A fitted model's guesses for real and hypothetical materials (not first-principles results).

We ran ML-r2SCAN+U on F3PdTl [Pm-3m] and found that its m_e* is 1.1 m_e. We ran ML-r2SCAN+rVV10 on a-Zr0.53Al0.29Si0.18O1.54N0.21 (remark: a learned potential made the glass) and found that its formation energy per atom is -3.1 eV atom⁻¹. When Hf6FeBi2 [P-62m] is calculated with ML-PBEsol + spin-orbit coupling, the bulk resistivity at room temperature is 85 μΩ·cm. When a W-on-Sb substitution in InO4Sb [P21/c] is calculated with ML-DD-RSH-CAM (remark: further charges may be stable), the charge-state transition level (+1/0) referenced to the VBM is 3.5 eV. When the (1 1 0) Be3NbNi6Re surface [I41/acd] is calculated with ML-r²SCAN, the vacuum work function is 4.8 eV. When the Ca2N/single-layer GaTe contact is calculated with ML-r2SCAN+rVV10, the W_ad (unrelaxed) is 1.5 J m⁻². When a largely disordered Sc3Au gate on a-HfO2 is calculated with ML-r²SCAN (remark: a learned potential made the glass), the W_sep (unrelaxed) is 4.3 J m⁻². When amorphous 34.2Ta2O5–63SiO2–2.7Y2O3 (mol%) is calculated with ML-HSE06 (remark: a learned potential made the glass), the predicted electronic gap counting tail states is 5.0 eV. When amorphous Al75As25 oxide is calculated with an ML model of a learned potential, the mass density ρ_m is 3.2 g/cm3. We ran ML-r2SCAN0 on HgO2Zn [R-3m] (remark: without LO-TO splitting) and found that its maximum zone-center phonon frequency (no LO-TO splitting) is 695 1/cm. We ran ML-r2SCAN with HSE06 band edges on Mn on Ge's site in Ge3Si13 [P1] (remark: further charges may be stable) and found that its charge-state transition level (0/-1) referenced to the VBM is 0.8 eV. When a-Si0.54Al0.33Sr0.13O1.508N0.131 is calculated with ML-r²SCAN (remark: a learned potential made the glass), the predicted electronic gap counting tail states is 3.9 eV. We ran an ML model of a dielectric-dependent hybrid + spin-orbit coupling on BaHf0.5Ge0.5O3/PbHfO3 on NdScO3(001) (remark: this method failed a lab check) and found that its hole barrier from the first layer into the second layer is -1.1 eV. We ran ML-r²SCAN on the (0001) BrClO2TmY surface [P3m1] and found that its surface energy per unit area is 0.0 J m⁻². When the (0 0 1) As3SbSn2Zn2 surface [C2] is calculated with ML-r²SCAN, the ionization potential is 4.7 eV. When a F-on-Te substitution in Cd3MgTe4 [I-42m] (growth conditions most conducive to defect formation) is calculated with ML-r2SCAN+rVV10 with HSE06 band edges (remark: further charges may be stable), the defect formation energy with E_F halfway between the VBM and CBM is 1.9 eV.